A fitted model's guesses for known or invented materials (not first-principles results)

[ML-HSE06 with spin–orbit coupling] Al0.25Ga0.75As0.25P0.75/MgSe heterojunction, strained to Al0.9375Ga0.0625P (001) (remark: this method failed a lab check): band offset CBM(MgSe) − CBM(Al0.25Ga0.75As0.25P0.75) = -0.13 eV
[ML-DD-r2SCANH] Lu8 O36 Pb21 Sr3 [Immm, No. 71]: estimated band gap = 2.78 eV
[ML-DFT (r2SCAN)] C22H24CoN4O8 [P-1, No. 2]: κL (avg., isotopically pure, 300 K, r2SCAN-BTE) = 1.93 W m⁻¹ K⁻¹
[ML-r2SCAN+rVV10] P4mm PbTiO3(100) covered by I-42d MgGeAs2(100) (remark: this method failed a lab check): work of separation W_sep = 1.05 J/m2
[ML-hybrid DFT (HSE06)] a-Ge21As6Se73 (remark: a learned potential made the glass): estimated band gap (tail states excluded) = 2.38 eV
[an ML model of a dielectric-dependent hybrid with spin–orbit coupling] PbZr0.5Hf0.5O3/BaZr0.5Sn0.5O3 heterojunction, strained to LaInO3 (001) (remark: this method failed a lab check): band offset CBM(BaZr0.5Sn0.5O3) − CBM(PbZr0.5Hf0.5O3) = 1.94 eV
[ML-DFT (r2SCAN)] RhPt2Cu [R-3m]: bulk modulus = 244 GPa
[ML-DFT (r2SCAN)] In1 Mn3 [I4/mmm, No. 139]: bare plasma frequency ωpl = 3.65 eV
[ML-DFT (r2SCAN)] Cl9 O3 Zr8 [R-3, No. 148], (11-20) surface: γ_surf = 0.36 J/m2
[ML-DFT (r2SCAN)] Ga4 Sb2 Se1 Sn1 [I-42m, No. 121], neutral selenium vacancy defect, Se-rich growth conditions: formation enthalpy = 3.36 eV
[ML-r2SCAN+rVV10] Fm-3m ThGe(100) covered by P-6m2 MoP(10-11) (remark: this method failed a lab check): work of separation W_sep = 2.86 J/m2
[ML-r2SCAN+U] O12 Te2 Ti3 W1 [C2/c, No. 15]: hole effective mass mp* = 4.2 m₀
[ML-DFT (r2SCAN)] Hf1 O7 Pa2 [R-3m, No. 166], (01-18) surface: IP = 6.74 eV
[ML-DFT (r2SCAN)] MgIn16Ge7Se32 [I-4], (103) surface: γ_surf = 0.25 J/m2
[ML-DFT (r2SCAN)] a-Al0.46Ta0.45Y0.09O1.3N0.433 (remark: a learned potential made the glass): ΔEf = -2.54 eV atom⁻¹
[ML-r2SCAN+rVV10] Se5 Sr2 Te1 [Cm, No. 8] (remark: without LO-TO splitting): highest-frequency Γ mode without LO–TO splitting = 224 cm⁻¹